Surrogate-model predictions for materials that may not exist:

When the (1 1 1) facet of Sn2Ag3Zr (Cmmm) is calculated with ML-r2SCAN meta-GGA, the work function φ is 4.26 eV.

We ran ML-r2SCAN meta-GGA on the largely disordered Y–amorphous ZrO2 interface, with 7 O/nm² at the interface (remark: a learned potential made the glass) and found that its work per unit area to separate the interface without relaxation is 4.63 J/m^2.

When Mn8SnPbO10 (P-1) is calculated with ML-r2SCAN+U, the bulk modulus is 91 GPa.

When Sc2S2O9 (2L) is calculated with ML-r2SCAN+rVV10 (remark: this method failed a lab check), the interlayer separation energy is 0.306 J/m^2.

We ran ML-r2SCAN with HSE06's shift on non-crystalline silicon calcium oxynitride (Ca/(Si+Ca) = 0.28, N/(N+O) = 0.34) (remark: a learned potential made the glass; this method failed a lab check) and found that its predicted Tauc gap energy ET is 5.38 eV.

We ran ML-r2SCAN meta-GGA on the (0 0 1) facet of SrPdGa6 (P4/mmm) and found that its work function φ is 3.03 eV.

We ran ML-r2SCAN meta-GGA on the (1 1 0) facet of ZrPd5Si2 (Immm) and found that its work function φ is 4.52 eV.

We ran ML-r2SCAN+rVV10 on MnIn6Bi2 (Amm2) and found that its formation enthalpy is 0.03 eV per atom.

We ran ML-r2SCAN meta-GGA on WZr3 (I4/mmm) and found that its electron-phonon resistivity at 300 K is 44.9 uOhm cm.

We ran ML-r2SCAN+rVV10 on Al(100) (Fm-3m) deposited on La2O2Te(101) (I4/mmm), lattice match 2 (remark: this method failed a lab check) and found that its work of interfacial separation is 0.68 J/m^2.

When the (015) surface of Cs2Zn3 (Immm) is calculated with ML-r2SCAN+rVV10, the work function φ is 2.06 eV.

We ran ML-r2SCAN meta-GGA on Ca3Pt2Sb7 (Cmmm) and found that its formation enthalpy is -0.63 eV per atom.

We ran ML-r2SCAN and HSE06 on AgHg2BS4 (Pmn21) and found that its static relative permittivity is 16.0.

When the (1 1 1) facet of Ni5SnSi (P4/mmm) is calculated with ML-RPBE, the O adsorption energy (RPBE) is -0.07 eV.

When ScAsS4 (2L) is calculated with ML-r2SCAN+rVV10 (remark: this method failed a lab check), the interlayer separation energy is 0.239 J/m^2.

When a neutral Cu vacancy in AgCuHgGaTe4 (I-4) (Cu-rich) is calculated with ML-r2SCAN meta-GGA, the formation energy E_f is 0.83 eV.